the InAs₁₋ₓPₓ (x = 0.125)–AlSb heterointerface (substrate: InAs(001)) was studied in ML-HSE06+SOC (remark: this method failed a lab check), where its electron barrier from InAs₀.₈₇₅P₀.₁₂₅ into AlSb equals 1.31 eV.
In0.6875Al0.0625Ga0.25As0.6875P0.3125/In0.5Al0.5As0.25P0.75 on In0.0625Al0.9375As(001) was studied in ML-HSE06+SOC (remark: this method failed a lab check), where its electron barrier from In₀.₆₈₇₅Al₀.₀₆₂₅Ga₀.₂₅As₀.₆₈₇₅P₀.₃₁₂₅ into In₀.₅Al₀.₅As₀.₂₅P₀.₇₅ equals 0.56 eV.
Al0.3125Ga0.6875As/Al0.5Ga0.5As on GaAs(001) was studied in ML-HSE06+SOC (remark: this method failed a lab check), where its electron barrier from Al₀.₃₁₂₅Ga₀.₆₈₇₅As into Al₀.₅Ga₀.₅As equals 0.12 eV.
Within ML-HSE06+SOC, the InₓGa₁₋ₓAs (x = 0.25)–Zn₀.₆₈₇₅Mg₀.₃₁₂₅S₀.₁₂₅Se₀.₈₇₅ heterointerface (substrate: GaAs(001)) (remark: this method failed a lab check) is found to have an electron barrier from In₀.₂₅Ga₀.₇₅As into Zn₀.₆₈₇₅Mg₀.₃₁₂₅S₀.₁₂₅Se₀.₈₇₅ of 0.42 eV.